Surrogate-model predictions

At the surrogate HSE06 level, silicon on the aluminum site next to sodium at an interstitial site in corundum (Al₂O₃) (remark: shallow levels aren't counted) shows a (-4/-2) defect level above the top of the valence band of 8.11 eV.

At the ML-estimated HSE06 level, carbon on the magnesium site next to carbon on the oxygen site in MgO (remark: shallow levels aren't counted) shows a (+1/+2) defect level above the top of the valence band of 2.28 eV.

According to ML-predicted HSE06, sodium on the hafnium site next to a vacancy on the hafnium sublattice in o-HfO₂ (Pca2₁, #29) (remark: shallow levels aren't counted) has a (-3/-2) defect level above the top of the valence band of 1.84 eV.

At the estimated HSE06 level, sulfur on the nitrogen site next to iron at an interstitial site in GaN (remark: shallow levels aren't counted) shows a (+2/+3) defect level above the top of the valence band of 0.32 eV.

According to surrogate HSE06, boron on the carbon site next to copper at an interstitial site in 3C-SiC (remark: shallow levels aren't counted) has a (0/+1) defect level above the top of the valence band of 0.31 eV.

At the ML-estimated HSE06 level, substitutional sulfur next to copper at an interstitial site in diamond (C) (remark: shallow levels aren't counted) shows a (-1/0) defect level above the top of the valence band of 4.47 eV.